Estimates for ideal, clean interfaces

[estimated r²SCAN+rVV10] I4/mmm TaNi2(112) on a P-3m1 SiTe2(0001) substrate: work of separation = 2.77 J/m²
[estimated r²SCAN+rVV10] P63/mmc Ti2GaN(0001) on an Immm CsO(011) substrate (remark: this method failed a lab check: work of separation): work of separation = 0.39 J/m²
[estimated r²SCAN+rVV10] Fm-3m YP(100) on an Im-3m W(100) substrate: work of separation = 2.78 J/m²
[estimated r²SCAN+rVV10] Cmcm ScGe(111) on F-43m YNiBi(110) (remark: this method failed a lab check: work of separation): work of separation = 1.89 J/m²
[estimated r²SCAN+rVV10] P63/mmc LaSeF(10-10) on a R-3m NaYS2(10-14) substrate: work of separation = 0.67 J/m²
[estimated r²SCAN+rVV10] I-42d ZnSiAs2(100) on a F-43m AlAs(100) substrate: work of separation = 2.5 J/m²
[estimated r²SCAN+rVV10] Pb(001)/V-ended V3Si(111) (remark: this method has passed no lab check, and failed one on pairs that react): work of separation = 2.27 J/m²
[estimated r²SCAN+rVV10] Pm-3m FeCo(110) on Fm-3m KI(110) (remark: this method failed a lab check: work of separation): work of separation = 0.57 J/m²
[estimated r²SCAN+rVV10] Pnma Pt2Ge3(100) on P-3m1 Li2CeP2(0001) (remark: this method failed a lab check: work of separation): work of separation = 1.58 J/m²
[estimated r²SCAN+rVV10] P-6m2 MoC(10-10) on a P42/mnm IrO2(110) substrate: work of separation = 2.7 J/m²
[estimated r²SCAN+rVV10] P4/mmm NbIr(101) on a F-43m BeTe(110) substrate (remark: this method failed a lab check: work of separation): work of separation = 1.89 J/m²
[estimated r²SCAN+rVV10] Fddd SrN6(001) on a P63mc GaN(0001)A substrate: work of separation = 1.1 J/m²